# ML estimates for materials that may not exist

GdVCo4B4 (P-6) by ML-DFT-r2SCAN => formation enthalpy -0.40 eV atom⁻¹
AlN(000-1) covered by Ta5Si3 by ML-r2SCAN with HSE06 band edges (remark: this method failed a lab check) => Ec − EF at the interface 2.42 eV
Mn (P6/mmm), dilute Si solute by ML-DFT-r2SCAN => impurity solution energy relative to its pure element -0.79 eV
a-GeO1.71N0.19/InAs by ML-r2SCAN with hybrid band edges (remark: a learned potential made the glass; this method failed a lab check) => CBO (insulator relative to the semiconductor) 2.03 eV
BeSrGe (P4/nmm) by ML-DFT-r2SCAN => electrical resistivity at 300 K 65 μΩ-cm
amorphous B68Ni32 oxynitride with 50% N by ML-DFT-r2SCAN (remark: a learned potential made the glass) => DC dielectric constant 6.94
MnCd2Br6 (Pa-3) by ML-r2SCAN, quasi-harmonic to first order => r²SCAN orientation-averaged coefficient of linear thermal expansion at 300 K 21.5 ppm/°C
Sr3Mn3Sb3Se2F4 (P4/nmm) by ML-PBEsol+U => optical dielectric constant 9.3